Machine-learning estimates, not calculations

| Crystal | Method | Remark | Result |
|---|---|---|---|
| P63/mmc Cd(10-10) on I41/amd CaCrO4(101) | ML-predicted r²SCAN+rVV10 | this method failed a lab check: work of separation | work of separation (WoS) 0.6 J m-2 |
| film of P4/mmm MnAl(001) on P42/mnm TaO2(100) | ML-predicted r²SCAN+rVV10 | - | work of separation (WoS) 2.3 J m-2 |
| film of I4/mmm ZrAl3(101) on Fm-3m Ag(100) | ML-predicted r²SCAN+rVV10 | - | work of separation (WoS) 2.4 J m-2 |
| film of I4/mmm TiH2(101) on R-3m Ti5Al2C3(0001) | ML-predicted r²SCAN+rVV10 | - | work of separation (WoS) 3.9 J m-2 |
| film of P63/mmc AgAlO2(10-10) on F-43m ZnSe(110) | ML-predicted r²SCAN+rVV10 | - | work of separation (WoS) 0.6 J m-2 |
| W(110)–Ca-terminated CaZrO3(010) interface | ML-predicted r²SCAN+rVV10 | this method failed a lab check: a work of adhesion's change between two substrates | interfacial cleavage energy 1.5 J m-2 |
| Ce(001) on OsO2(101) (rutile structure) | ML-predicted r²SCAN+rVV10 | this method has passed no lab check, and failed one on pairs that react | interfacial cleavage energy 5 J m-2 |
| F-43m InAs(111)A on F-43m InP(111)A | ML-predicted r²SCAN+rVV10 | - | work of separation (WoS) 1.6 J m-2 |
| film of Pnma ZrPtGe(100) on P-6m2 MoP(0001) | ML-predicted r²SCAN+rVV10 | - | work of separation (WoS) 4.1 J m-2 |
| film of Cmmm BiTi8O7(010) on Pm-3m TmMg(110) | ML-predicted r²SCAN+rVV10 | - | work of separation (WoS) 2.3 J m-2 |
| film of I4/mcm Pt3Ge(101) on P4/mcc NbTe4(100) | ML-predicted r²SCAN+rVV10 | - | work of separation (WoS) 1.3 J m-2 |
| film of Pnma PdSi(111) on P6/mmm LaZn5(10-10) | ML-predicted r²SCAN+rVV10 | - | work of separation (WoS) 2.9 J m-2 |
| Pnma GeS(100) on Immm CsS(011) | ML-predicted r²SCAN+rVV10 | - | work of separation (WoS) 0.3 J m-2 |
| Pnnm PtGe2(010) on I4/mcm Ta2B(211) | ML-predicted r²SCAN+rVV10 | - | work of separation (WoS) 3.2 J m-2 |
| Pm-3m ZrIr3(100) on Cmcm ZrSi2(010) | ML-predicted r²SCAN+rVV10 | - | work of separation (WoS) 5.8 J m-2 |
| film of Fm-3m Ni(100) on R-3c InF3(01-12) | ML-predicted r²SCAN+rVV10 | this method failed a lab check: work of separation | work of separation (WoS) 1.2 J m-2 |
| film of P42/mnm IrO2(100) on Fm-3m TaN(100) | ML-predicted r²SCAN+rVV10 | - | work of separation (WoS) 4.4 J m-2 |
| film of Im-3m K(111) on P-3m1 CaMg2As2(0001) | ML-predicted r²SCAN+rVV10 | this method failed a lab check: work of separation | work of separation (WoS) 0.4 J m-2 |
| film of Fm-3m HoS(100) on I41/amd YSi2(101) | ML-predicted r²SCAN+rVV10 | - | work of separation (WoS) 1.4 J m-2 |
| film of Pm-3m YAg(111) on R-3m PtTe(0001) | ML-predicted r²SCAN+rVV10 | - | work of separation (WoS) 1.8 J m-2 |
| Ca(001)–CaO(001) interface | ML-predicted r²SCAN+rVV10 | this method failed a lab check: a work of adhesion's change between two substrates | interfacial cleavage energy 0.5 J m-2 |
| Ru(0001)–Mo2N(101) interface | ML-predicted r²SCAN+rVV10 | this method has passed no lab check, and failed one on pairs that react | interfacial cleavage energy 4.3 J m-2 |
| P21/m Ir4Si5(001) on I-4 InPS4(100) | ML-predicted r²SCAN+rVV10 | this method failed a lab check: work of separation | work of separation (WoS) 1.1 J m-2 |
| film of R-3m RbLaS2(0001) on P63mc CdSe(0001)A | ML-predicted r²SCAN+rVV10 | - | work of separation (WoS) 0.2 J m-2 |